{"compound": "β-Al0.75Ga1.25O3/β-Al0.75In0.5Ga0.75O3 heterostructure, (001) orientation, at the in-plane lattice constant of β-Al0.5Ga1.5O3", "method": "an ML model of a dielectric-dependent hybrid+SOC", "remark": "this method failed a lab check", "electron barrier from the first layer into the second layer [eV]": -0.65}
{"compound": "Hf2Pt3In2", "space_group": "I4/mmm, tetragonal", "system": "neutral Hf vacancy (V_Hf), Hf-rich limit", "method": "ML-r2SCAN", "E_f [eV]": 2.98}
{"compound": "Zr4PtS4O14(111) slab", "space_group": "Cm, monoclinic", "method": "ML-r2SCAN", "valence band maximum below the vacuum level [eV]": 5.65}
{"compound": "IrCu8", "space_group": "I4/mmm", "method": "ML-r2SCAN, quasi-harmonic to first order", "direction-averaged linear expansion coefficient αL(300 K) computed with the r2SCAN functional [ppm/K]": 13.3}
{"compound": "Te5O4F22", "space_group": "I4_1/a, tetragonal", "method": "ML-r2SCAN+rVV10", "compression modulus [GPa]": 18.0}
{"compound": "bilayer of NaSnPO3F(OH)", "method": "ML-r2SCAN+rVV10", "remark": "this method failed a lab check", "work of separation [J/m^2]": 0.565}
{"compound": "CsUIrS3", "space_group": "P-42m, tetragonal", "method": "ML-r2SCAN+rVV10", "bare plasma frequency ωpl [eV]": 1.61}
{"compound": "V(110)/MoO2(100) (tugarinovite type) interface", "method": "ML-r2SCAN+rVV10", "remark": "this method failed a lab check", "work of separation [J/m^2]": 3.75}
{"compound": "CaTaO3", "space_group": "Pnma, orthorhombic", "method": "ML-r2SCAN", "remark": "without LO-TO splitting", "maximum zone-center phonon frequency (no LO-TO splitting) [cm^-1]": 726}
{"compound": "Sc3GaAl2", "space_group": "P4/mmm, tetragonal", "method": "ML-r2SCAN", "room-temperature resistivity [μΩ·cm]": 22.7}
{"compound": "Cmcm TiSi2(010) on F-43m CuI(110)", "method": "ML-r2SCAN+rVV10 with HSE06 band edges", "remark": "this method failed a lab check", "Ec − EF at the interface [eV]": 1.52}
{"compound": "Pb3Zr on amorphous Al2O3", "method": "ML-r2SCAN", "remark": "a learned potential made the glass; this method failed a lab check", "WF_eff [eV]": 4.05}
{"compound": "Zn0.1875Cd0.8125Se/Hg0.25Cd0.5625Mg0.1875Se heterostructure, (110) orientation, at the in-plane lattice constant of InAs", "method": "ML-HSE06+SOC", "remark": "this method failed a lab check", "hole barrier from the first layer into the second layer [eV]": -0.02}
{"compound": "Ca2SiO4", "space_group": "C2/c, monoclinic", "method": "ML-r2SCAN", "electron effective mass m* [mₑ]": 0.51}
{"compound": "amorphous Ni76Zn16Y8 oxide", "method": "ML-r2SCAN with HSE06's shift", "remark": "a learned potential made the glass; this method failed a lab check", "estimated Eg (Tauc) [eV]": 3.66}
{"compound": "GdMg3B8N3F41", "space_group": "P1", "system": "(012) surface", "method": "ML-r2SCAN+rVV10", "γ_surf [J/m^2]": 0.29}
{"compound": "Ca3In4Al2", "space_group": "C2/m", "method": "ML-HSE06", "estimated energy gap [eV]": 0.00}
{"compound": "K2Zn3GeP4", "space_group": "C222", "method": "ML-r2SCAN+rVV10", "shear modulus G [GPa]": 24.2}
{"compound": "CaSbAsO6", "space_group": "P-31c, trigonal", "system": "T = 300 K", "method": "ML-r2SCAN", "monoisotopic lattice thermal conductivity [W m⁻¹ K⁻¹]": 12.3}
{"compound": "AlAs0.5Sb0.5/In0.6875Al0.25Ga0.0625As0.9375P0.0625 heterostructure, (001) orientation, at the in-plane lattice constant of InP0.9375Sb0.0625", "method": "ML-HSE06+SOC", "remark": "this method failed a lab check", "hole barrier from the first layer into the second layer [eV]": 0.09}
{"compound": "In0.6875Al0.3125As0.8125Sb0.1875/In0.375Ga0.625As0.75Sb0.25 heterostructure, (001) orientation, at the in-plane lattice constant of GaSb", "method": "ML-HSE06+SOC", "remark": "this method failed a lab check", "electron barrier from the first layer into the second layer [eV]": -0.24}
{"compound": "monolayer MoTe2 on Pt(100)", "method": "ML-r2SCAN+rVV10 with HSE06 band edges", "remark": "this method failed a lab check", "Ec − EF at the interface [eV]": 0.82}
{"compound": "Cs2CrH5", "space_group": "P4/mmm", "method": "ML-r2SCAN", "electron effective mass m* [mₑ]": 1.03}
{"compound": "hexagonal CdS(10-10)/rhombohedral RbNdS2(0001) junction", "method": "ML-r2SCAN+rVV10 with HSE06 band edges", "remark": "4f levels left out", "hole barrier from the film into the substrate [eV]": -2.22}